ML-r2SCAN meta-GGA predicts that BaMg4AgIn2 [R-3m] has a real part ε1 of the complex permittivity for 633 nm light of -11.1.
ML-r2SCAN meta-GGA gives Zr₃FeRuPt [Amm2] a real part ε1 of the complex permittivity for 633 nm light of 2.5.
ML-r2SCAN meta-GGA gives MgMn₃Ga₉Fe₃₉ [Pmmm] a real part ε1 of the complex permittivity for 633 nm light of -3.9.
ML-r2SCAN meta-GGA gives Ti₂IrPtCu₂In₂ [P4̄m2] a real part ε1 of the complex permittivity for 633 nm light of 2.3.
ML-r2SCAN meta-GGA predicts that PtRh₄In₅ [P4/mmm] has a real part ε1 of the complex permittivity for 633 nm light of -0.7.
ML-r2SCAN meta-GGA predicts that TiPtB [Cmcm] has a real part ε1 of the complex permittivity for 633 nm light of 4.0.
ML-r2SCAN meta-GGA predicts that Zr₃U₃B₂AsSe₃ [C2/m] has a real part ε1 of the complex permittivity for 633 nm light of 5.5.
ML-r2SCAN meta-GGA predicts that PdCu₂Au₈ [Imm2] has a real part ε1 of the complex permittivity for 633 nm light of -8.7.
ML-r2SCAN meta-GGA gives Ti3Au2Rh3 [Immm] a real part ε1 of the complex permittivity for 633 nm light of 8.0.
ML-r2SCAN meta-GGA gives Sc₄SnS₃ [Cmmm] a real part ε1 of the complex permittivity for 633 nm light of 1.6.
ML-r2SCAN meta-GGA gives Li₇La₂Zn₂As₄PtRh [P1̄] a real part ε1 of the complex permittivity for 633 nm light of 8.6.
ML-r2SCAN meta-GGA gives CaYAu3 [Cmcm] a real part ε1 of the complex permittivity for 633 nm light of -7.2.
ML-r2SCAN meta-GGA gives Th₅Si₂Se₂ [Cmce] a real part ε1 of the complex permittivity for 633 nm light of -3.1.
ML-r2SCAN meta-GGA predicts that Gd₂Mn₃Cu₉Pb₇ [P6̄] has a real part ε1 of the complex permittivity for 633 nm light of -3.8.
ML-r2SCAN+rVV10 predicts that HgBi [P6₃/mmc] has a real part ε1 of the complex permittivity for 633 nm light of -15.7.
ML-r2SCAN meta-GGA predicts that GdSn₃ [Pmmm] has a real part ε1 of the complex permittivity for 633 nm light of -14.0.
ML-r2SCAN meta-GGA gives NiIn₄Al [Cmmm] a real part ε1 of the complex permittivity for 633 nm light of -17.7.
ML-r2SCAN meta-GGA gives LaMgCu2Rh [I-4m2] a real part ε1 of the complex permittivity for 633 nm light of -4.4.
ML-r2SCAN meta-GGA predicts that HfNb₃Zn₂Pd₁₄ [Cc] has a real part ε1 of the complex permittivity for 633 nm light of 6.1.
ML-r2SCAN meta-GGA predicts that LaCd₁₂Rh₇Au₂ [P4̄2m] has a real part ε1 of the complex permittivity for 633 nm light of -3.8.
ML-r2SCAN meta-GGA gives Nb4SnBi2 [I4/mcm] a real part ε1 of the complex permittivity for 633 nm light of 6.5.
ML-r2SCAN meta-GGA predicts that FePd₄Hg₃ [I4/mmm] has a real part ε1 of the complex permittivity for 633 nm light of -6.7.
ML-r2SCAN meta-GGA predicts that Sc₂AlMg [Fm3̄m] has a real part ε1 of the complex permittivity for 633 nm light of -3.5.
ML-r2SCAN meta-GGA gives Pm₉GaNi₂Sn₃Au₁₅ [P4̄m2] a real part ε1 of the complex permittivity for 633 nm light of -5.4.